- amorphous Se-As (13 at.% As, balance Se): ML-r2SCAN+D3 (remark: a learned potential made the glass) estimated gap without tail states 1.61 eV
- amorphous Si-Ta-Y-O (cation ratio Si:Ta:Y = 87:8:5): ML-DFT-HSE06 (remark: a learned potential made the glass) estimated gap with tail states 5.72 eV
- amorphous La43Si39Ti18 oxynitride with 10% N: ML-DFT-HSE06 (remark: a learned potential made the glass) estimated gap with tail states 4.17 eV
- amorphous Si29.9Al3.6Ti2.9O48.3N15.2: ML-DFT-r2SCAN (remark: a learned potential made the glass) estimated gap with tail states 2.26 eV
- amorphous Sb-As-Ge (30 at.% As and 8 at.% Ge, balance Sb): ML-DFT-HSE06 (remark: a learned potential made the glass) estimated gap without tail states 1.28 eV
- amorphous (Si0.86Ti0.14)O2: ML-DFT-HSE06 (remark: a learned potential made the glass) estimated gap with tail states 5.32 eV
- amorphous Te-As-Se (38 at.% As and 16 at.% Se, balance Te): ML-DFT-HSE06 (remark: a learned potential made the glass) estimated gap without tail states 1.48 eV
- amorphous Si23.1Y13.3Al2.7O42N18.9: ML-DFT-HSE06 (remark: a learned potential made the glass) estimated gap with tail states 4.53 eV
- amorphous Se-Sb-As (21 at.% Sb and 19 at.% As, balance Se): ML-DFT-HSE06 (remark: a learned potential made the glass) estimated gap without tail states 1.94 eV
- amorphous Si24.7Y12.7O50.7N11.9: ML-DFT-r2SCAN (remark: a learned potential made the glass) estimated gap with tail states 3.83 eV
- amorphous Si-Ta-Y-O (cation ratio Si:Ta:Y = 51:25:24): ML-DFT-HSE06 (remark: a learned potential made the glass) estimated gap with tail states 5.21 eV
- amorphous La18.3Y12.7Si8.7O53.1N7.2: ML-DFT-HSE06 (remark: a learned potential made the glass) estimated gap with tail states 4.22 eV
- amorphous Si-Ti-Sc-O (cation ratio Si:Ti:Sc = 39:39:22): ML-DFT-r2SCAN (remark: a learned potential made the glass) estimated gap with tail states 3.16 eV
- amorphous Si39Mg35Al26 oxide: ML-DFT-r2SCAN (remark: a learned potential made the glass) estimated gap with tail states 4.21 eV
- amorphous As88Y7Ti5 oxide: ML-DFT-r2SCAN (remark: a learned potential made the glass) estimated gap with tail states 3.23 eV
- amorphous Mg49Si37Ta14 oxide: ML-DFT-HSE06 (remark: a learned potential made the glass) estimated gap with tail states 5.30 eV
- amorphous Al60Ti25La15 oxide: ML-DFT-HSE06 (remark: a learned potential made the glass) estimated gap with tail states 4.65 eV
- amorphous Mg62Ga38 oxynitride with 13% N: ML-DFT-r2SCAN (remark: a learned potential made the glass) estimated gap with tail states 2.63 eV
- amorphous Te-Ge-Se-As (30 at.% Ge, 26 at.% Se and 11 at.% As, balance Te): ML-DFT-HSE06 (remark: a learned potential made the glass) estimated gap without tail states 1.54 eV
- amorphous Si-Al-La-O (cation ratio Si:Al:La = 47:38:15): ML-DFT-r2SCAN (remark: a learned potential made the glass) estimated gap with tail states 4.30 eV
- amorphous Si54Ti31Sc15 oxynitride with 35% N: ML-DFT-r2SCAN (remark: a learned potential made the glass) estimated gap with tail states 2.11 eV
- amorphous Al-Mg-La-Si-O (cation ratio Al:Mg:La:Si = 56:19:13:12): ML-DFT-HSE06 (remark: a learned potential made the glass) estimated gap with tail states 5.26 eV
- amorphous Si17Ge5Te78: ML-r2SCAN+D3 (remark: a learned potential made the glass) estimated gap without tail states 1.09 eV
- amorphous Mg41Ta39Si20 oxide: ML-DFT-HSE06 (remark: a learned potential made the glass) estimated gap with tail states 5.03 eV